CaGeAs2 (space group I-42d), (110) surface, from the bulk band edges by ML-r2SCAN => IP 4.01 eV